ML estimates for materials that may not exist:

We ran ML-DFT (r2SCAN) on AgAl6Au5Ca6Ga6 (P-1) and found that its plasma frequency is 3.87 eV.
When a (201) slab of vanadium molybdenum germanide V6MoGe (Cmmm) is calculated with ML-DFT (r2SCAN), the work function is 4.20 eV.
When Pnma BaCO3(101) on Pnma Ca2Ge(001) is calculated with ML-r2SCAN+rVV10 (remark: this method failed a lab check), the work of separation is 0.79 J/m².
When largely disordered Pt3Y on amorphous ZrO2 is calculated with ML-DFT (r2SCAN) (remark: a learned potential made the glass), the unrelaxed work of separation is 3.19 J/m².